InZnPS (R3m) | ML-DD-r2SCANH with spin-orbit coupling | Eg^dir − Eg (DD-r2SCANH): 0.003 eV
AlSF (P-6m2) | ML-DD-r2SCANH | Eg^dir − Eg (DD-r2SCANH): 0.108 eV
Ra4H8SO3 (Pm) | ML-DD-r2SCANH with spin-orbit coupling | Eg^dir − Eg (DD-r2SCANH): 0.045 eV
Ga2CdGeN4 (Pc) | ML-DD-r2SCANH with spin-orbit coupling | Eg^dir − Eg (DD-r2SCANH): 0.002 eV
Sr4N2S (Pnma) | ML-DD-r2SCANH with spin-orbit coupling | Eg^dir − Eg (DD-r2SCANH): 0.018 eV
Y4BaSi3O13 (P2_1/m) | ML-DD-r2SCANH with spin-orbit coupling | Eg^dir − Eg (DD-r2SCANH): 0.024 eV
Be5GeHS5O2 (Cmmm) | ML-DD-r2SCANH | Eg^dir − Eg (DD-r2SCANH): 0.103 eV
cubic BSb | ML-DD-r2SCANH with spin-orbit coupling | Eg^dir − Eg (DD-r2SCANH): 1.251 eV
TiAc2S5 (Cmcm) | ML-DD-r2SCANH with spin-orbit coupling | Eg^dir − Eg (DD-r2SCANH): 0.044 eV
NaAs(BO3)2 (R-3) | ML-DD-r2SCANH with spin-orbit coupling | Eg^dir − Eg (DD-r2SCANH): 0.290 eV
Ca2NbN3 (R3c) | ML-DD-r2SCANH with spin-orbit coupling | Eg^dir − Eg (DD-r2SCANH): 0.045 eV
VAlO4 (Pnna) | ML-DD-r2SCANH with spin-orbit coupling | Eg^dir − Eg (DD-r2SCANH): 0.026 eV
BNbO4 (Cmc21) | ML-DD-r2SCANH with spin-orbit coupling | Eg^dir − Eg (DD-r2SCANH): 0.170 eV
BaCa2SnS4 (P31) | ML-DD-r2SCANH with spin-orbit coupling | Eg^dir − Eg (DD-r2SCANH): 0.016 eV
SnCdRb2Se4 (Fddd) | ML-DD-r2SCANH with spin-orbit coupling | Eg^dir − Eg (DD-r2SCANH): 0.002 eV
NdAsO3 (P21/c) | ML-DD-r2SCANH with spin-orbit coupling (remark: 4f levels left out) | Eg^dir − Eg (DD-r2SCANH): 0.103 eV
Mg5Ti2Ge6WO24 (C2/c) | ML-DD-r2SCANH with spin-orbit coupling | Eg^dir − Eg (DD-r2SCANH): 0.030 eV
Ca2CuSn2As (R3m) | ML-DD-r2SCANH with spin-orbit coupling | Eg^dir − Eg (DD-r2SCANH): 0.421 eV
Mg2Tb3CaLi3F18 (Cc) | ML-DD-r2SCANH with spin-orbit coupling (remark: 4f levels left out) | Eg^dir − Eg (DD-r2SCANH): 0.007 eV
La4BaSi3O13 (P6_3) | ML-DD-r2SCANH with spin-orbit coupling | Eg^dir − Eg (DD-r2SCANH): 0.021 eV
BeSr4Si3B2O14 (P1) | ML-DD-r2SCANH with spin-orbit coupling | Eg^dir − Eg (DD-r2SCANH): 0.129 eV
Sr2MgAsP (Cmc21) | ML-DD-r2SCANH with spin-orbit coupling | Eg^dir − Eg (DD-r2SCANH): 0.053 eV
TaBe2N3 (Amm2) | ML-DD-r2SCANH with spin-orbit coupling | Eg^dir − Eg (DD-r2SCANH): 0.314 eV
Si3Bi2N6 (I-43m) | ML-DD-r2SCANH | Eg^dir − Eg (DD-r2SCANH): 0.046 eV